Task: estimate the ML-r2SCAN+U result for Li4Be3V3O12I (space group Cc).
Answer: electronic permittivity 3.4

Q: What does ML-r2SCANh give for RaSrO2 (space group R-3m)?
A: The electronic permittivity is 3.6.